Estimated by a model fitted to DFT

| Formula | Space group | System | Functional | Remark | Result |
|---|---|---|---|---|---|
| diamond cubic Si | Fd-3m | K atom at an interstitial site beside Al on the Si site | ML-predicted HSE06 | - | binding energy associated with Al_Si(-1) + K_i(+1) → Al_Si–K_i(0) 0.58 eV |
| monoclinic ZrO2 | - | nearest-neighbor pair of a N_i interstitial and a Ba_Zr substitution | ML-predicted HSE06 | shallow levels aren't counted | transition level above valence band (0/-1) 2.36 eV |
| diamond | - | interstitial Zr atom in charge state +4 | ML-predicted r2SCAN | - | activation energy for migration 2.62 eV |
| bulk 2H-MoS2 | - | complex of an As_Mo substitution and Zn on the Mo site | ML-predicted HSE06 | - | neutral binding energy 0.65 eV |